Predictions of a model fitted to DFT for known or invented materials:

BaCd2CoF8 (P2/m) | ML-r2SCAN+U | predicted hydrostatic deformation potential of the lowest direct gap (dE/d ln V) -1.26 eV
mullite-type Bi2Ga4O9 | ML-DFT-r2SCAN | predicted hydrostatic deformation potential of the lowest direct gap (dE/d ln V) 2.14 eV
Ag3(CO4)2 (P21/c) | ML-DFT-r2SCAN | predicted hydrostatic deformation potential of the lowest direct gap (dE/d ln V) -1.02 eV
NaBePO4 (Pna21) | ML-DFT-r2SCAN | predicted hydrostatic deformation potential of the lowest direct gap (dE/d ln V) -6.32 eV
Ge5H12O4 (I-4) | ML-r2SCAN+rVV10 | predicted hydrostatic deformation potential of the lowest direct gap (dE/d ln V) 0.66 eV
glaserite-type K3YV2O8 | ML-DFT-r2SCAN | predicted hydrostatic deformation potential of the lowest direct gap (dE/d ln V) -0.37 eV
BiNiCrO5 (P-1) | ML-r2SCAN+U | predicted hydrostatic deformation potential of the lowest direct gap (dE/d ln V) 0.27 eV
CoAuF5 (P-1) | ML-DFT-r2SCAN | predicted hydrostatic deformation potential of the lowest direct gap (dE/d ln V) 0.36 eV
CaCo2(PO4)2 (P21/c) | ML-r2SCAN+U | predicted hydrostatic deformation potential of the lowest direct gap (dE/d ln V) 0.71 eV
copper(II) nitrate (Pa-3) | ML-r2SCAN+U | predicted hydrostatic deformation potential of the lowest direct gap (dE/d ln V) 0.12 eV
ordered Mg0.5Hg0.5Te (Pm) | ML-r2SCAN+rVV10 | predicted hydrostatic deformation potential of the lowest direct gap (dE/d ln V) -1.86 eV
BaErCuSe3 (Cmcm) | ML-r2SCAN+rVV10 (remark: 4f levels left out) | predicted hydrostatic deformation potential of the lowest direct gap (dE/d ln V) 0.35 eV
MgCd2O3 (P-3m1) | ML-DFT-r2SCAN | predicted hydrostatic deformation potential of the lowest direct gap (dE/d ln V) -3.45 eV
Cu2ScAsO6 (C2/c) | ML-DFT-r2SCAN | predicted hydrostatic deformation potential of the lowest direct gap (dE/d ln V) -0.65 eV
Cs2C3 (Cmc21) | ML-r2SCAN+rVV10 | predicted hydrostatic deformation potential of the lowest direct gap (dE/d ln V) 0.16 eV
K2HgI4 (P21/m) | ML-r2SCAN+rVV10 | predicted hydrostatic deformation potential of the lowest direct gap (dE/d ln V) 2.00 eV